Neither calculated nor measured, every value below is a machine-learned model's estimate of what the named method would find. Some random noise has been added.

Question: For interstitial Li in the first coordination shell of the Sc interstitial in rock-salt MgO (remark: all defects neutral), what is the defect-defect binding energy in ML-predicted HSE06? Answer: about 0.73 eV.
This section concerns Cu(111) on anti-anatase-type Mo2N(001) with 3.7 atoms/nm² of B between them (remark: not checked against measurements), whose relaxed adhesion energy (work per area to split the interface, minimized over which surface keeps the impurity) in ML-predicted r2SCAN is about 2.49 J/m².
Turning to a single Na interstitial at the interface of LaRh2 (relaxed from COD 1539384) on Ge(110) (remark: an idealized interface), the ML-predicted r2SCAN interface segregation energy (referenced to the dopant inside the semiconductor, negative if the best interface site attracts it) amounts to -1.4 eV.
For a defect pair in Si (Fd-3m) with O at an interstitial site next to the Sc interstitial, the pair dissociation energy (energy needed to split the neutral pair into isolated neutral defects) at the ML-predicted HSE06 level of theory is 0.91 eV.
Based on ML-predicted HSE06, the neutral binding energy (referenced to the two isolated neutral defects, positive if pairing is favoured) for the Re-on-Ge substitution in the first coordination shell of Ru at a site normally held by Si in SiGe, ordered as zinc blende (the real alloy is random) is estimated at 1.33 eV.
In the ML-predicted HSE06 description of the Re-on-Ti substitution in the first coordination shell of a single vanadium atom replacing Ti in rutile TiO2, the binding energy (cost of moving the two defects far apart, all species neutral) is 2.4 eV.
In the ML-predicted r2SCAN+rVV10 description of a layer of Au(001) on a substrate of CuAl2-type Ni2B(112) with 4.7 atoms of C per square nanometre sandwiched between them (remark: this method has passed no lab check, and failed one on pairs that react), the relaxed separation work is 2.2 J/m².
For Al at an interstitial site in the interfacial region of In (body-centred tetragonal)/Si(111) (remark: an idealized interface), the ML-predicted r2SCAN interfacial dopant segregation energy is about -2.0 eV.
In the case of Ag at an interstitial site directly beside one Y atom in place of a host Ge atom in SiGe, the neutral-pair binding energy from ML-predicted HSE06 is 3.0 eV.
When substitutional Zn where Nb3Ge (A15) meets Si(111) (remark: an idealized interface) is treated with ML-predicted r2SCAN, the segregation energy (final minus initial energy as the dopant leaves the semiconductor interior for the best interface site) is -1.4 eV.
In ML-predicted r2SCAN, the segregation energy (energy change on moving the dopant from inside the semiconductor to its most stable interface site) associated with a single Ru interstitial at an interface site in the YPt2 (relaxed from COD 2310882)/Si(001) stack (remark: an idealized interface) is -2.29 eV.
